Estimates, from a fitted model

# ML-estimated volume per atom [Å³]; ML-estimated rigidity modulus [GPa]; ML-estimated thermal conductivity [W/(m K)]; ML-estimated formation enthalpy [eV atom⁻¹]; ML-estimated modulus of elasticity [GPa]
B6Br5Mo2O4S4 = 21.5 12 3.50 -1.1 29.5
Ce9Eu3Ga8I12Cl2 = 32.1 17 0.79 -1.4 42.5
ClGe2NO4 = 17.48 16 2.54 -1.2 39.0
Ba0.2Sr0.8SnSiS5 = 24.3 19 0.77 -1.2 47.8
Cs2Nb2P2S11 = 27.0 10 1.02 -0.9 26.0
Cd2K3O6Sb = 14.74 41 2.31 -1.7 104
Rb4MnH6O6 = 14.33 11 1.31 -1.4 28.4
AsNaO9W2 = 13.34 34 2.15 -2.0 87